Machine-learning estimates for materials that may not exist.

TiNiSi (Pnma) / ML-DFT (r2SCAN) / intrinsic resistivity at 300 K 54 μΩ-cm